Machine-learning estimates, not calculations

* Pm-3m PrHg(111) on Fm-3m Al(100): ML-estimated r²SCAN+rVV10 work of separation 1.92 J m-2
* monoclinic BiVO4(010) on top of orthorhombic CsO(010): ML-estimated r²SCAN+rVV10 work of separation 0.68 J m-2
* monoclinic Ta6S(001) on top of hexagonal Ti5Si3(10-10): ML-estimated r²SCAN+rVV10 work of separation 4.12 J m-2
* orthorhombic FeAl6(001) on top of cubic LuMg(110): ML-estimated r²SCAN+rVV10 work of separation 2.52 J m-2
* cubic Ag(100) on top of tetragonal Ta5Ge3(110): ML-estimated r²SCAN+rVV10 work of separation 2.63 J m-2
* cubic Ir2P(100) on top of cubic Co2MnSi(211): ML-estimated r²SCAN+rVV10 work of separation 4.79 J m-2
* hexagonal ZnO(0001)B on top of cubic HfO2(111): ML-estimated r²SCAN+rVV10 work of separation 1.95 J m-2
* Im-3m Ta(100) on P6/mmm YCu5(0001): ML-estimated r²SCAN+rVV10 work of separation 3.61 J m-2
* P21/c Pd7Se2(10-1) on Cmcm HfSi2(010): ML-estimated r²SCAN+rVV10 work of separation 4.09 J m-2
* cubic HoTl(100) on top of rhombohedral ZnTiO3(10-14): ML-estimated r²SCAN+rVV10 (remark: this method failed a lab check: work of separation) work of separation 2.91 J m-2
* Cr(110)/scheelite-structured HfGeO4(112): ML-estimated r²SCAN+rVV10 (remark: this method failed a lab check: a work of adhesion's change between two substrates) work of separation 2.78 J m-2
* tetragonal MgF2(100) on top of cubic CaS(100): ML-estimated r²SCAN+rVV10 work of separation 0.4 J m-2
* P-3m1 Ag2F(01-11) on Fm-3m PtSn2(110): ML-estimated r²SCAN+rVV10 work of separation 1.31 J m-2
* orthorhombic Cr3C2(001) on top of hexagonal Lu(10-10): ML-estimated r²SCAN+rVV10 work of separation 4.14 J m-2
* Fm-3m TiC(100) on Fm-3m K2S(111): ML-estimated r²SCAN+rVV10 (remark: this method failed a lab check: work of separation) work of separation 0.31 J m-2
* cubic Pb(100) on top of tetragonal W2B(211): ML-estimated r²SCAN+rVV10 work of separation 2.14 J m-2